# A fitted model's guesses for known or invented materials

Within ML-HSE06 + SOC, the junction between ZnS0.6875Se0.3125 and AlP on a (001) GaAs substrate (remark: this method failed a lab check) is found to have a hole barrier from the first layer into the second of -0.34 eV.
the junction between In0.0625Al0.4375Ga0.5N and In0.25Al0.75N on a (10−10) AlN substrate was studied in ML-HSE06 + SOC (remark: this method failed a lab check), where its hole barrier from the first layer into the second equals -0.07 eV.
the junction between In0.125Ga0.875As0.1875Sb0.8125 and In0.25Ga0.75Sb on a (001) GaAs substrate was studied in ML-HSE06 + SOC (remark: this method failed a lab check), where its hole barrier from the first layer into the second equals -0.20 eV.
Within ML-HSE06 + SOC, the junction between MgS0.875Te0.125 and Zn0.125Mg0.875S0.3125Se0.6875 on a (001) GaAs substrate (remark: this method failed a lab check) is found to have a hole barrier from the first layer into the second of 0.25 eV.
Within ML-HSE06 + SOC, the junction between Si0.0625Ge0.9375 and GaAs0.5625P0.4375 on a (110) GaAs substrate (remark: this method failed a lab check) is found to have a hole barrier from the first layer into the second of 0.69 eV.
In0.25Ga0.75As0.3125Sb0.6875/In0.0625Al0.25Ga0.6875Sb on In0.375Al0.625As(001) was studied in ML-HSE06 + SOC (remark: this method failed a lab check), where its hole barrier from the first layer into the second equals -0.10 eV.
the junction between MgSe and In0.5Ga0.5Sb on a (001) InP substrate was studied in ML-HSE06 + SOC (remark: this method failed a lab check), where its hole barrier from the first layer into the second equals -2.49 eV.
Within ML-HSE06 + SOC, In0.75Ga0.25P/ZnS0.5625Te0.4375 on GaAs(001) (remark: this method failed a lab check) is found to have a hole barrier from the first layer into the second of 0.04 eV.